Estimates, from a fitted model

For each compound: ML-estimated lattice constant c [ångströms]; ML-estimated ΔH_f [eV/atom]; ML-estimated hardness [GPa]
Nd3Co13As2 (P6/mmm, no. 191) | 7.0 -0.31 5.3
CsH2IrO9S2 (P3221, no. 154) | 11.8 -1.41 3.45
Fe1.239Mn0.531Ni0.96Ru0.27P (I-4, no. 82) | 4.05 -0.44 6.9
Zr0.95Ba0.05O2 (P42/nmc) | 6.7 -3.79 10.6
C4ClCu4O28Si4Zn4 (I4/m, no. 87) | 8.7 -1.79 6.0
Sr5Re3NO18 (P63cm, no. 185) | 11.3 -2.35 3.75
YGe2.71Fe2.29 (P6/mmm, no. 191) | 7.1 -0.46 5.8
TiC3O6 (R-3, no. 148) | 13.8 -1.68 3.73
In2P3Ir (P6/mmm, no. 191) | 7.0 -0.42 6.6
Ruddlesden–Popper Ho2Ti2S2O5 | 22.7 -3.19 7.0
Mg1.85Ba0.15Ni3P (R-3m, no. 166) | 11.3 -0.51 7.9
InSb3S6 (P6322) | 15.4 -0.39 1.11
Y0.4Er0.6PO4 (I41/amd, no. 141) | 6.5 -3.40 7.9
Mn0.64In0.0128Pb0.1472Bi2.16Te4 (R-3m) | 44.4 -0.25 0.90
Ge5B2Ir6 (P-62m) | 5.1 -0.30 9.8
Sr2Zn2Sb2O (P63/mmc, no. 194) | 15.8 -1.26 3.28